# Learned estimates of DFT results for materials that may not exist (not calculations)

ML-r²SCAN+rVV10 run on Sc6SbTe2Se3 (space group C2/m) finished: reflectance at a wavelength of 633 nm = 31.2 %
ML-r2SCAN run on Sr2GeTiO6 (space group Fm-3m) finished: highest lattice vibrational frequency = 821 cm^-1